{"compound": "ML MoS2 in contact with ZrC (100)", "method": "ML-r2SCAN+rVV10", "energy per unit area to separate the interface into unrelaxed slabs [J/m²]": 0.58}